Neural-network predictions for materials that may not exist (not first-principles results):

1. Mg3Zn (space group Pm-3n): ML-DFT-r2SCAN Young modulus 68 GPa
2. Zr2ScTa3Te10W (space group Imm2): ML-r2SCAN+rVV10 Young modulus 99 GPa
3. LiMnAlGe (space group P42/mmc): ML-DFT-r2SCAN Young modulus 123 GPa
4. Y3RuBi (space group Pmm2): ML-r2SCAN+rVV10 Young modulus 75 GPa